Task: estimate the ML-r2SCAN result for HGe (I41/acd).
Answer: mean lattice thermal conductivity with one isotope of each element at 300 K by the Boltzmann equation in r2SCAN 4 W/(m K)